Estimated by a model fitted to DFT

* cubic LaMg(100)/CaF2-type nickel disilicide (111) stack: ML-predicted r²SCAN+rVV10 work of separation 2.86 J/m²
* Im-3m V(100) on I4/mmm Sr4P2O(001): ML-predicted r²SCAN+rVV10 (remark: this method failed a lab check: work of separation) work of separation 1.37 J/m²
* orthorhombic platinum silicide (101)/tetragonal iron platinum (100) stack: ML-predicted r²SCAN+rVV10 work of separation 3.89 J/m²
* trigonal silicon nitride (10-10)/α-CaF<sub>2</sub>(110) stack: ML-predicted r²SCAN+rVV10 work of separation 1.81 J/m²
* P4132 Nb3Al2C(110) on I4/mcm Ta5Ge3(110): ML-predicted r²SCAN+rVV10 work of separation 4.4 J/m²
* orthorhombic molybdenum digermanide (101)/monoclinic bismuth vanadate (010) stack: ML-predicted r²SCAN+rVV10 (remark: this method failed a lab check: work of separation) work of separation 1.12 J/m²
* face-centered cubic palladium(110)/δ-TaNi<sub>3</sub>(001) stack: ML-predicted r²SCAN+rVV10 work of separation 3.88 J/m²
* hexagonal technetium(0001)/CuAu-I-type platinum manganese (001) stack: ML-predicted r²SCAN+rVV10 work of separation 4.52 J/m²
* Pm-3m LaZn(100) on Pm-3m VRh3(100): ML-predicted r²SCAN+rVV10 work of separation 4.15 J/m²
* Im-3m Fe(110) on I-42d CdGeAs2(110): ML-predicted r²SCAN+rVV10 (remark: this method failed a lab check: work of separation) work of separation 2.46 J/m²
* P-3m1 La2O3(0001) on P213 OsSi(100): ML-predicted r²SCAN+rVV10 work of separation 1.95 J/m²
* h-YInO<sub>3</sub>(10-10)/orthorhombic Ba<sub>3</sub>P<sub>4</sub>(110) stack: ML-predicted r²SCAN+rVV10 work of separation 1.37 J/m²
* orthorhombic lanthanum gallate (100)/orthorhombic antimony trisulfide (100) stack: ML-predicted r²SCAN+rVV10 work of separation 0.45 J/m²
* D8m pentatungsten trisilicide (101)/orthorhombic disilicon dinitride oxide (110) stack: ML-predicted r²SCAN+rVV10 (remark: this method failed a lab check: work of separation) work of separation 2.71 J/m²
* R-3m NaInS2(10-14) on F-43m ScAuSn(110): ML-predicted r²SCAN+rVV10 work of separation 1.03 J/m²
* rhombohedral calcium cyanamide (11-20)/cubic rubidium selenide (110) stack: ML-predicted r²SCAN+rVV10 work of separation 0.73 J/m²
* tetragonal dinickel boride (101)/trigonal selenium(10-10) stack: ML-predicted r²SCAN+rVV10 (remark: this method failed a lab check: work of separation) work of separation 2.19 J/m²
* orthorhombic molybdenum trioxide (100)/rhombohedral NaErS<sub>2</sub>(10-11) stack: ML-predicted r²SCAN+rVV10 work of separation 0.59 J/m²
* β-Co(111)/cubic manganese(II) oxide (100) stack: ML-predicted r²SCAN+rVV10 (remark: this method failed a lab check: work of separation) work of separation 1.45 J/m²
* P63/mmc Zr2InN(0001) on Fm-3m Rh(110): ML-predicted r²SCAN+rVV10 work of separation 5.44 J/m²
* AgMg(110)/zinc gallate (001) interface: ML-predicted r²SCAN+rVV10 (remark: this method failed a lab check: a work of adhesion's change between two substrates) work of separation 1.28 J/m²
* trigonal Ti<sub>3</sub>O(0001)/rhombohedral Bi<sub>2</sub>GeTe<sub>4</sub>(0001) stack: ML-predicted r²SCAN+rVV10 (remark: this method failed a lab check: work of separation) work of separation 1.9 J/m²
* Al3Sc(111) on ZrSiO4(100) (zircon structure): ML-predicted r²SCAN+rVV10 (remark: this method failed a lab check: a work of adhesion's change between two substrates) work of separation 1.09 J/m²
* scheelite-type calcium tungstate (001)/cubic perovskite strontium manganite (100) stack: ML-predicted r²SCAN+rVV10 work of separation 1.73 J/m²